Compound, Space group, Case, Functional, Remark, Result
a-Si0.86B0.1Al0.04OxNy (N/(N+O) = 0.37), -, -, ML-r2SCAN+rVV10, a learned potential made the glass, formation energy -2.1 eV per atom
(11-20)-oriented MgCo3NiGa5 surface, R3m, -, ML-DFT-r2SCAN, -, electron work function 4.5 eV
La2Pt2O7, Fd-3m, -, ML-DFT-HSE06, without LO-TO splitting, highest phonon wavenumber at q = 0 (without LO–TO splitting) 647 1/cm
RbGaTe2, I4/mcm, -, ML-DFT-r2SCAN, -, G 13 GPa
Mg15BO16, P6_3/mmc, -, ML-r2SCANh, -, formation energy per atom -2.9 eV per atom
a-Zr0.8Pb0.12Nb0.08O1.92, -, -, ML-DFT-r2SCAN, a learned potential made the glass, total dielectric constant (electronic + ionic) 24
"Rh/amorphous ZrO2 interface, with 4.5 interfacial O atoms per nm²", -, -, ML-DFT-r2SCAN, a learned potential made the glass; this method failed a lab check, EWF 5.4 eV
TlAgCa2O4, R-3m, (10-17) surface, ML-DFT-r2SCAN, -, E_surf 0.8 J m-2
(010)-oriented AgBTeSe surface, Pmn2_1, -, ML-DFT-r2SCAN, -, E_surf 0.2 J m-2
CsAu3Se2, P2/m, -, ML-r2SCAN and r2SCAN+rVV10, -, static εr 9
Mg3Mn3AgAuO8, Pmmn, -, ML-DFT-r2SCAN, -, compression modulus 145 GPa
a-Zr0.47La0.27Hf0.17Si0.09O1.865, -, -, ML-r2SCAN with HSE06's shift, a learned potential made the glass; this method failed a lab check, estimated Tauc gap 5.3 eV